HfIr6Ru in P4/mmm by ML-r2SCAN => formation energy with SOC -0.4 eV atom⁻¹
Hf6PtRh in R-3 by ML-r²SCAN+rVV10 => formation energy with SOC -0.5 eV atom⁻¹
O6RhSr2Ti in P21/c by ML-r2SCAN => formation energy with SOC -2.6 eV atom⁻¹
CsRbMg2H6 in P21212 by ML-r²SCAN+rVV10 => formation energy with SOC -0.3 eV atom⁻¹
CsO6OsZn in P312 by ML-r2SCAN => formation energy with SOC -1.2 eV atom⁻¹
Mn3IrO3Si2 in P-62m by ML-r2SCAN => formation energy with SOC -1.5 eV atom⁻¹
Pt4Sn12Sr in Im-3 by ML-r2SCAN => formation energy with SOC -0.4 eV atom⁻¹
MgPtTi in P4/nmm by ML-r2SCAN => formation energy with SOC -0.8 eV atom⁻¹
La21Lu3Sn7GeTe16 in Immm by ML-r²SCAN+rVV10 => formation energy with SOC -1.5 eV atom⁻¹
Ag5Co2Cu2 in P-1 by ML-r2SCAN => formation energy with SOC 0.2 eV atom⁻¹
Cl4CuKTl in P21/m by ML-r²SCAN+rVV10 => formation energy with SOC -1.3 eV atom⁻¹
Co2RhTi in P4/mmm by ML-r2SCAN => formation energy with SOC -0.3 eV atom⁻¹